ML-r²SCAN+rVV10 gives melt-quenched amorphous Nb15.4Ta13.1O71.4 (remark: a learned potential made the glass) a density of 5.58 g/cm^3.
ML-r²SCAN+rVV10 predicts that melt-quenched amorphous Lu26.4La11.4Pb2.8O59.4 (remark: a learned potential made the glass) has a density of 8.28 g/cm^3.
ML-r²SCAN+rVV10 predicts that melt-quenched amorphous germanium-antimony-tellurium-selenium (21 at.% Ge, 24 at.% Sb, 18 at.% Te and 37 at.% Se) (remark: a learned potential made the glass) has a density of 5.21 g/cm^3.
ML-r²SCAN+rVV10 predicts that amorphous Si60Al23Sr17 oxide (remark: a learned potential made the glass) has a density of 2.80 g/cm^3.
ML-r²SCAN predicts that amorphous tantalum-copper-titanium (71 at.% Ta, 20 at.% Cu and 9 at.% Ti) (remark: a learned potential made the glass) has a density of 14.30 g/cm^3.
ML-r²SCAN+rVV10 gives melt-quenched amorphous Bi29Al7.1Lu5.9O48.2N9.9 (remark: a learned potential made the glass) a density of 7.82 g/cm^3.
ML-r²SCAN+rVV10 gives amorphous Zn47In43Si10 oxide (remark: a learned potential made the glass) a density of 5.90 g/cm^3.
ML-r²SCAN+rVV10 predicts that melt-quenched amorphous Te29.9Al4.1O66 (remark: a learned potential made the glass) has a density of 5.35 g/cm^3.
ML-r²SCAN+rVV10 predicts that melt-quenched amorphous germanium-tellurium-selenium (40 at.% Ge, 6 at.% Te and 54 at.% Se) (remark: a learned potential made the glass) has a density of 4.55 g/cm^3.
ML-r²SCAN+rVV10 predicts that amorphous Al65Ba26Na9 oxide (remark: a learned potential made the glass) has a density of 3.74 g/cm^3.
ML-r²SCAN+rVV10 gives melt-quenched amorphous Ta27.1Hf1.7O71.2 (remark: a learned potential made the glass) a density of 7.61 g/cm^3.
ML-r²SCAN+rVV10 predicts that melt-quenched amorphous Al24.8Y12.6Si4.6O43.5N14.5 (remark: a learned potential made the glass) has a density of 3.79 g/cm^3.
ML-r²SCAN+rVV10 gives melt-quenched amorphous germanium-arsenic-tellurium-sulfur (34 at.% Ge, 15 at.% As, 11 at.% Te and 40 at.% S) (remark: a learned potential made the glass) a density of 3.89 g/cm^3.
ML-r²SCAN+rVV10 gives melt-quenched amorphous magnesium-indium-selenium (39 at.% Mg, 11 at.% In and 50 at.% Se) (remark: a learned potential made the glass) a density of 4.16 g/cm^3.
ML-r²SCAN+rVV10 predicts that amorphous Zn82Ge18 oxide (remark: a learned potential made the glass) has a density of 5.28 g/cm^3.
ML-r²SCAN+rVV10 predicts that melt-quenched amorphous Zr17.3Hf10.3Si5.7O66.7 (remark: a learned potential made the glass) has a density of 6.19 g/cm^3.
ML-r²SCAN+rVV10 predicts that amorphous Al55Ni45 oxynitride with 12% N (remark: a learned potential made the glass) has a density of 4.01 g/cm^3.
ML-r²SCAN+rVV10 predicts that amorphous Hf90Zr10 oxynitride with 56% N (remark: a learned potential made the glass) has a density of 9.73 g/cm^3.
ML-r²SCAN+rVV10 predicts that melt-quenched amorphous germanium-antimony-tellurium (12 at.% Ge, 13 at.% Sb and 75 at.% Te) (remark: a learned potential made the glass) has a density of 5.67 g/cm^3.
ML-r²SCAN+rVV10 gives melt-quenched amorphous Si19Ta9.8Hf2.9O68.3 (remark: a learned potential made the glass) a density of 4.42 g/cm^3.
ML-r²SCAN predicts that amorphous cobalt-hafnium (81 at.% Co and 19 at.% Hf) (remark: a learned potential made the glass) has a density of 10.70 g/cm^3.
ML-r²SCAN+rVV10 predicts that amorphous La47Se38P15 oxide (remark: a learned potential made the glass) has a density of 5.01 g/cm^3.
ML-r²SCAN+rVV10 predicts that melt-quenched amorphous Ti12.4Ta10.1Y5.9Zr4.2O67.4 (remark: a learned potential made the glass) has a density of 5.87 g/cm^3.
ML-r²SCAN+rVV10 gives melt-quenched amorphous Al27Si15.9O26.8N30.3 (remark: a learned potential made the glass) a density of 3.03 g/cm^3.
ML-r²SCAN+rVV10 gives melt-quenched amorphous Si25.1B10.5Ba6.3O30.3N27.9 (remark: a learned potential made the glass) a density of 3.09 g/cm^3.
ML-r²SCAN+rVV10 predicts that amorphous Ta71Si29 oxide (remark: a learned potential made the glass) has a density of 5.98 g/cm^3.
ML-r²SCAN gives amorphous cobalt-nickel-boron (39 at.% Co, 34 at.% Ni and 27 at.% B) (remark: a learned potential made the glass) a density of 8.19 g/cm^3.
ML-r²SCAN+rVV10 predicts that amorphous Ga61In31Ge8 oxide (remark: a learned potential made the glass) has a density of 5.74 g/cm^3.
ML-r²SCAN+rVV10 predicts that melt-quenched amorphous Si16.3B12.9Al8.7O56.5N5.6 (remark: a learned potential made the glass) has a density of 2.26 g/cm^3.
ML-r²SCAN+rVV10 gives melt-quenched amorphous La33.7Sr7.9O58.4 (remark: a learned potential made the glass) a density of 5.82 g/cm^3.
ML-r²SCAN predicts that amorphous tungsten-copper-aluminum (46 at.% W, 35 at.% Cu and 19 at.% Al) (remark: a learned potential made the glass) has a density of 12.95 g/cm^3.
ML-r²SCAN gives amorphous Ni56W23Ir12Hf9 (remark: a learned potential made the glass) a density of 14.45 g/cm^3.